Hg₅GaAlTe₈ [I-4m2, tetragonal] by ML-DFT (r2SCAN) => incompressibility 38.2 GPa
Hf (10-10) [P6₃/mmc] contact on NaF (100) [Fm-3m] by ML-r2SCAN+rVV10 with HSE06 band edges (remark: this method failed a lab check) => n-type SBH 1.61 eV